K2SrTa2O7 (R-3m) was studied in ML-r²SCAN+rVV10, where its predicted least direct gap equals 2.79 eV.

rhombohedral sodium gold fluoride (NaAuF₆) (R-3, No. 148) was studied in ML-r²SCAN+U, where its predicted least direct gap equals 3.13 eV.